According to ML-r2SCAN+U shifted to the HSE06 gap, Ba2InPuO6 (I4/m) has a photon energy hν at the 10 per micron onset of direct absorption of 4.39 eV.
According to ML-r2SCAN shifted to the HSE06 gap, Lu2OS2 (No. 14) has a photon energy hν at the 10 per micron onset of direct absorption of 4.21 eV.
According to ML-r2SCAN+rVV10 shifted to the HSE06 gap, BiTl3Mg4Li4Se12 (No. 2) has a photon energy hν at the 10 per micron onset of direct absorption of 2.45 eV.
According to ML-r2SCAN shifted to the HSE06 gap, Hg3Cu2S4 (No. 14) has a photon energy hν at the 10 per micron onset of direct absorption of 2.29 eV.
At the ML-r2SCAN shifted to the HSE06 gap level, SnPd2BaS4 (No. 5) shows a photon energy hν at the 10 per micron onset of direct absorption of 1.82 eV.
At the ML-r2SCAN shifted to the HSE06 gap level, Sr12B14O33 (No. 82) shows a photon energy hν at the 10 per micron onset of direct absorption of 7.58 eV.
At the ML-r2SCAN+U shifted to the HSE06 gap level, Co2MgF6 (No. 147) shows a photon energy hν at the 10 per micron onset of direct absorption of 7.48 eV.
At the ML-r2SCAN shifted to the HSE06 gap level, Ga2Al8Mn3Se12S6 (No. 1) shows a photon energy hν at the 10 per micron onset of direct absorption of 4.07 eV.
According to ML-r2SCAN+rVV10 shifted to the HSE06 gap, KAsO2F2 (No. 63) has a photon energy hν at the 10 per micron onset of direct absorption of 6.81 eV.
According to ML-r2SCAN shifted to the HSE06 gap, Nb2Ba4O9 (No. 71) has a photon energy hν at the 10 per micron onset of direct absorption of 5.09 eV.
At the ML-r2SCAN+rVV10 shifted to the HSE06 gap level, Pt20H20MnN6O10 (No. 2) shows a photon energy hν at the 10 per micron onset of direct absorption of 2.21 eV.
According to ML-r2SCAN+rVV10 shifted to the HSE06 gap, CeYTl2Se2S2 (Pmc21) has a photon energy hν at the 10 per micron onset of direct absorption of 4.17 eV.
According to ML-r2SCAN shifted to the HSE06 gap, C24H18N4O6PdS2 (No. 2) has a photon energy hν at the 10 per micron onset of direct absorption of 3.71 eV.
At the ML-r2SCAN shifted to the HSE06 gap level, W2CuErBa4O12 (No. 123) shows a photon energy hν at the 10 per micron onset of direct absorption of 2.99 eV.
At the ML-r2SCAN+rVV10 shifted to the HSE06 gap level, Sr9O4I10 (P4/n) shows a photon energy hν at the 10 per micron onset of direct absorption of 5.46 eV.
According to ML-r2SCAN+rVV10 shifted to the HSE06 gap, Na2TeF6 (R-3) has a photon energy hν at the 10 per micron onset of direct absorption of 5.51 eV.